Output of a DFT surrogate for known or invented materials

formula & symmetry & theory & r2SCAN+SOC band gap [eV] \\
\hline
Cs2GeF8 & No. 12 & ML-r²SCAN + spin-orbit coupling & 3.86 \\
Ra2As2O7 & No. 12 & ML-r²SCAN + spin-orbit coupling & 3.90 \\
C11H13BrB2O & No. 4 & ML-r²SCAN + spin-orbit coupling & 3.39 \\
Na4CdZnGe4O12 & No. 5 & ML-r²SCAN + spin-orbit coupling & 3.04 \\
CdIn3AsTe4 & No. 1 & ML-r²SCAN + spin-orbit coupling & 0.80 \\
K3GaO3 & No. 12 & ML-r²SCAN + spin-orbit coupling & 3.38 \\
LaAl3Te2Se4 & C2/m & ML-r²SCAN + spin-orbit coupling & 1.98 \\
MgAsS3 & No. 12 & ML-r²SCAN + spin-orbit coupling & 2.39 \\
K3TlSb2F10 & No. 122 & ML-r²SCAN + spin-orbit coupling & 4.47 \\
NbBrF3 & C2/m & ML-r²SCAN + spin-orbit coupling & 1.40 \\
Ra2SrHfGeS7 & C2 & ML-r²SCAN + spin-orbit coupling & 1.99 \\
Rb14Ba3H7AuI12 & No. 2 & ML-r²SCAN + spin-orbit coupling & 3.42 \\